Estimated by a model fitted to DFT

[ML-estimated r²SCAN+rVV10] HfH2 (112) [I4/mmm] deposited on Ni3S2 (10-11) [R32]: work of separation = 2.19 J/m²
[ML-estimated r²SCAN+rVV10] CdBr2 (0001) [P63mc] [4H polytype] deposited on SrMg2As2 (0001) [P-3m1]: work of separation = 0.27 J/m²